Machine-learning estimates, not calculations

I-42d CdGeAs2(100) on I41/amd Mg2NF(001)
functional: estimated r2SCAN+rVV10
work of separation: 0.9 J m-2

orthorhombic CaAg(001) grown on orthorhombic AlInN2(100) [wurtzite (11-20)]
functional: estimated r2SCAN+rVV10
remark: this method failed a lab check: work of separation
work of separation: 1.98 J m-2

P63/mmc Be(0001) on Fd-3m Ti2C(100)
functional: estimated r2SCAN+rVV10
work of separation: 3.08 J m-2

cubic Dy2O3(110) grown on tetragonal Si3Ge(112) [diamond structure (110)]
functional: estimated r2SCAN+rVV10
work of separation: 2.04 J m-2

cubic Nb3Ge(111) grown on trigonal CaMg2N2(0001)
functional: estimated r2SCAN+rVV10
remark: this method failed a lab check: work of separation
work of separation: 2.41 J m-2

orthorhombic TiGe2(111) grown on cubic Mo(110)
functional: estimated r2SCAN+rVV10
work of separation: 3.55 J m-2

cubic NdB6(111) grown on cubic CoGa(110)
functional: estimated r2SCAN+rVV10
work of separation: 2.16 J m-2

hexagonal Mg(0001) grown on orthorhombic LaRh(010)
functional: estimated r2SCAN+rVV10
work of separation: 1.26 J m-2

cubic LaCd(111) grown on hexagonal YSi2(10-10)
functional: estimated r2SCAN+rVV10
work of separation: 1.9 J m-2

Fm-3m Au(111) on P41212 SiO2(100)
functional: estimated r2SCAN+rVV10
remark: this method failed a lab check: work of separation
work of separation: 1.46 J m-2

hexagonal AlTi4N3(0001) grown on tetragonal BiOF(001)
functional: estimated r2SCAN+rVV10
remark: this method failed a lab check: work of separation
work of separation: 2.42 J m-2

cubic Ag(100) grown on tetragonal YB4(100)
functional: estimated r2SCAN+rVV10
work of separation: 1.95 J m-2

cubic CoSi(100) grown on tetragonal Ba2PbO4(001)
functional: estimated r2SCAN+rVV10
remark: this method failed a lab check: work of separation
work of separation: 2.34 J m-2

Fd-3m LaRh2(110) on Fm-3m Rb2S(110)
functional: estimated r2SCAN+rVV10
remark: this method failed a lab check: work of separation
work of separation: 1.09 J m-2

cubic YSe(100) grown on cubic BP(100)
functional: estimated r2SCAN+rVV10
remark: this method failed a lab check: work of separation
work of separation: 1.67 J m-2

hexagonal Zr5Si3(10-10) grown on cubic Rh(110)
functional: estimated r2SCAN+rVV10
work of separation: 5.23 J m-2

cubic Pd(111) grown on tetragonal NbGa3(101)
functional: estimated r2SCAN+rVV10
work of separation: 4 J m-2

Pnma Ca2Ge(001) on Cmcm InPO4(010)
functional: estimated r2SCAN+rVV10
work of separation: 1.89 J m-2

TaN(10-11) (P-62m) grown on orthorhombic MgSiN2(010)
functional: estimated r2SCAN+rVV10
remark: this method failed a lab check: work of separation
work of separation: 2.24 J m-2

Fm-3m MgSe(100) on I41/amd NbBO4(110)
functional: estimated r2SCAN+rVV10
work of separation: 0.45 J m-2

Re(0001) bonded to Al-terminated 211 MAX-structured Ti2AlC(0001)
functional: estimated r2SCAN+rVV10
remark: this method has passed no lab check, and failed one on pairs that react
work of separation: 4.18 J m-2

hexagonal WC(10-10) grown on cubic NaCl(100)
functional: estimated r2SCAN+rVV10
remark: this method failed a lab check: work of separation
work of separation: 0.36 J m-2

cubic ZrN(100) grown on hexagonal NbB2(11-20)
functional: estimated r2SCAN+rVV10
work of separation: 3.28 J m-2

Zn(0001) bonded to thortveitite-structured Y2Si2O7(110)
functional: estimated r2SCAN+rVV10
remark: this method failed a lab check: a work of adhesion's change between two substrates
work of separation: 0.67 J m-2